These calculated values have been blurred a little, so none is exact.

If you need the E(+1/0) - E_VBM for Sr replacing Hf paired with Y replacing Zr in monoclinic ordered Hf0.5Zr0.5O2 (No. 7, an ordered alloy) (remark: the host may rearrange around Sr_Hf–Y_Zr(+1); the host may rearrange around Sr_Hf–Y_Zr(0)), approximate DFT (r2SCAN) gives 0.4 eV.
In the approximate r²SCAN+rVV10 description of a tetragonal ZnSiAs2(100)/orthorhombic InGaN2(100) [wurtzite (11-20)] stack, the work of separation W_sep is 1.2 J m-2.
In this work, the E_CBM - E(0/-1) for Ga replacing Al paired with Zr replacing Al in wurtzite aluminum nitride (No. 186) at the approximate hybrid DFT (HSE06) level is about -0.19 eV.
Result for Si replacing Hf paired with Y replacing Hf in monoclinic hafnium oxide, approximate hybrid DFT (HSE06) level, binding energy E_b (energy cost of separating the pair) for neutral defects: 1.5 eV.
Evaluating the CBM of MoSSe relative to PdSe2 for the 2D heterostructure MoSSe/PdSe2 with approximate r²SCAN+rVV10 with HSE06 band edges gives -0.5 eV.
For reference, the approximate r²SCAN (Ansatz, on a learned potential's structure, mesh ang: 32) segregation energy normalised per defect for a Σ3(111) grain boundary in Mo with S in hole 1 is about -2.61 eV.
The value we adopt for the approximate hybrid DFT (HSE06) binding energy E_b (energy cost of separating the pair) for (F(O)-H(i))[+2] from F(O)[+1] + H(i)[+1] of F replacing O paired with an interstitial H atom in monoclinic InGaZnO4 (IGZO) (No. 10, an ordered alloy) is about 0.0 eV.
The approximate r²SCAN with HSE06 band edges number for the hole Schottky barrier of Mg on InAlAs2(001) (remark: this method failed a lab check: a barrier's change between two contacts on one III–V crystal; this method failed a lab check: a barrier's change between two nitrides or other such compounds on Si or Ge) is about 0.79 eV.
With the approximate r²SCAN+rVV10 with HSE06 band edges functional, the VBM of ZrO2 relative to Li2ZrF6 for cubic ZrO2(110)/trigonal Li2ZrF6(10-10) works out to 4.3 eV.
The approximate DFT (r2SCAN) functional places the rigid work of separation for PdZn on amorphous SiO2 (remark: a learned potential made the glass) at 0.27 J m-2.
The approximate DFT (r2SCAN) value of the three-dimensional diffusion barrier (upper limit) for Na interstitial migration in monoclinic ZrO2 (zirconia) (No. 14, monoclinic, q=+1) is 2.65 eV.
In this work, the segregation energy at the most favorable site for Ir-doped Ti at 550 K at the approximate DFT (r2SCAN) level is about -0.9 eV.
Approximate hybrid DFT (HSE06) | N on O's site next to N on O's site in HfO2 (Pca21) | E(+3/+2) - E_VBM | about 1.85 eV
Note on In2Se3-tet on WSe2 (remark: this method failed a lab check: barrier for holes): VBM of WSe2 relative to In2Se3-tet with approximate r²SCAN+rVV10 with HSE06 band edges is about 0.69 eV.
System: O replacing As paired with Si replacing Al in B3 aluminum arsenide; functional: approximate DFT (r2SCAN); lowest energy found relative to the nearest-neighbour configuration for defects 4.71 Å apart in charge state +2: about -0.4 eV.
What does approximate hybrid DFT (HSE06) give for the binding energy E_b (energy cost of separating the pair) for neutral defects of Zn replacing Ga paired with an As monovacancy in CuAu-type In0.5Ga0.5As (an ordered alloy)? 1.2 eV.
